## TbCoGe3 (I4mm, tetragonal)
ML-r2SCAN results
longitudinal acoustic velocity: 4.7 km s⁻¹

## Ag5Ga7 (Amm2, orthorhombic)
ML-r2SCAN results
longitudinal acoustic velocity: 3.6 km s⁻¹

## KMo6Pd3S21 (P1, triclinic)
ML-r2SCAN+rVV10 results
longitudinal acoustic velocity: 3.4 km s⁻¹

## Sn6Ir2Li (C2/m, monoclinic)
ML-r2SCAN results
longitudinal acoustic velocity: 3.8 km s⁻¹

## Ta4CuSn (I422)
ML-r2SCAN results
longitudinal acoustic velocity: 4.8 km s⁻¹

## RbEuFe4As4 (P4/mmm)
ML-r2SCAN results
longitudinal acoustic velocity: 3.7 km s⁻¹

## Mg13ScCd15Ga6Ir2 (Pnc2, orthorhombic)
ML-r2SCAN results
longitudinal acoustic velocity: 4.0 km s⁻¹

## Y2NiPt3Al4 (P-4m2)
ML-r2SCAN results
longitudinal acoustic velocity: 4.3 km s⁻¹

## MgBeTe2 (P3, trigonal)
ML-r2SCAN+rVV10 results
longitudinal acoustic velocity: 4.2 km s⁻¹

## ZnInGaTe2Se2 (P1)
ML-r2SCAN+rVV10 results
longitudinal acoustic velocity: 3.5 km s⁻¹

## Ca3BiS8 (R-3m, rhombohedral)
ML-r2SCAN+rVV10 results
longitudinal acoustic velocity: 4.4 km s⁻¹

## Au2RhSn (Fm-3m, cubic)
ML-r2SCAN results
longitudinal acoustic velocity: 3.5 km s⁻¹